* K2Np4CdGeTe10(001) slab in C2/c: ML-r2SCAN+rVV10 ionization potential 4.44 eV
* MgBi2S4(0001) slab in R-3m: ML-r2SCAN+rVV10 ionization potential 6.53 eV
* Cs4ON10 in C2, (001) surface: ML-r2SCAN+rVV10 ionization potential 3.59 eV
* MgHgScInS5(001) slab in P2_1/m: ML-r2SCAN+rVV10 ionization potential 6.39 eV
* Al27AsP26(331) slab in F-43m: ML-r2SCAN+rVV10 ionization potential 5.85 eV
* Sr2Al2GeO7(101) slab in P2_1: ML-r²SCAN ionization potential 5.75 eV
* Sr4Ca2Hf6Zn2CoO21 in Pcca, (011) surface: ML-r2SCAN+rVV10 ionization potential 4.29 eV
* SrGeSeS(001) slab in P2_1/m: ML-r2SCAN+rVV10 ionization potential 4.91 eV